Values estimated by a neural network for known or invented materials (not simulated directly):

Zr2PtAl in P21/m by ML-r2SCAN meta-GGA => DOS(E_F) 0.80 per eV per atom
Sc2NiGe in R3m by ML-r2SCAN+rVV10 => DOS(E_F) 0.291 per eV per atom
MoIrPt in Imm2 by ML-r2SCAN meta-GGA => DOS(E_F) 0.593 per eV per atom
CeRuGe in Pnma by ML-r2SCAN meta-GGA => DOS(E_F) 0.92 per eV per atom
V3Mo3Si2 in Pmm2 by ML-r2SCAN meta-GGA => DOS(E_F) 0.410 per eV per atom
Sr2Cd15Sn2 in R-3m by ML-r2SCAN meta-GGA => DOS(E_F) 0.281 per eV per atom
AgNiPd2O6 in Cmmm by ML-r2SCAN meta-GGA => DOS(E_F) 0.144 per eV per atom
NbZn2Ge2 in I4/mmm by ML-r2SCAN meta-GGA => DOS(E_F) 0.328 per eV per atom
Sn3Hg3Ge6Sb3SeN2 in Amm2 by ML-r2SCAN+rVV10 => DOS(E_F) 0.153 per eV per atom
TiRuAl12 in Amm2 by ML-r2SCAN meta-GGA => DOS(E_F) 0.357 per eV per atom
Ti3Ni3Sb2Ir3Rh in Pmmn by ML-r2SCAN meta-GGA => DOS(E_F) 0.402 per eV per atom
BaLaPt2 in P4/mmm by ML-r2SCAN meta-GGA => DOS(E_F) 0.477 per eV per atom
Y6BiCr2S3 in C2/m by ML-r2SCAN meta-GGA => DOS(E_F) 0.375 per eV per atom
SrLa2HfZr7P8 in P2/m by ML-r2SCAN meta-GGA => DOS(E_F) 0.472 per eV per atom
RhCuAl2 in P4/mmm by ML-r2SCAN meta-GGA => DOS(E_F) 0.313 per eV per atom
Co2Zn2Ir in C2/m by ML-r2SCAN meta-GGA => DOS(E_F) 0.457 per eV per atom
Y4CoIr2Au3 in P-3m1 by ML-r2SCAN meta-GGA => DOS(E_F) 0.448 per eV per atom
AgCr4Te8 in C2/m by ML-r2SCAN meta-GGA => DOS(E_F) 0.364 per eV per atom
Ta9As2P in P312 by ML-r2SCAN meta-GGA => DOS(E_F) 0.473 per eV per atom
Ba2MnGa6 in Fm-3m by ML-r2SCAN meta-GGA => DOS(E_F) 0.338 per eV per atom
ScBeOs5Rh3 in Cm by ML-r2SCAN meta-GGA => DOS(E_F) 0.640 per eV per atom
La3Ru2Au in P4/mmm by ML-r2SCAN meta-GGA => DOS(E_F) 0.394 per eV per atom
Nb3Cu8Zn in R3m by ML-r2SCAN meta-GGA => DOS(E_F) 0.645 per eV per atom
Nb3In3FePt21 in P4/mmm by ML-r2SCAN meta-GGA => DOS(E_F) 0.297 per eV per atom
InTi2 in Fm-3m by ML-r2SCAN meta-GGA => DOS(E_F) 0.612 per eV per atom
Ba6Sc18Bi2Se7S4 in P4/mmm by ML-r2SCAN+rVV10 => DOS(E_F) 0.561 per eV per atom
Mg4Ir3Ti in R-3m by ML-r2SCAN meta-GGA => DOS(E_F) 0.383 per eV per atom
Sr2Rh3Cu7 in P2/m by ML-r2SCAN meta-GGA => DOS(E_F) 0.474 per eV per atom
Mg2Rh in I4/mcm by ML-r2SCAN meta-GGA => DOS(E_F) 0.357 per eV per atom
Sc2MgAu6 in C2/m by ML-r2SCAN meta-GGA => DOS(E_F) 0.392 per eV per atom
Zr21Co2Ni7N8 in I4/mmm by ML-r2SCAN meta-GGA => DOS(E_F) 0.531 per eV per atom
Ba4Ru6O18F in R3m by ML-r2SCAN meta-GGA => DOS(E_F) 0.182 per eV per atom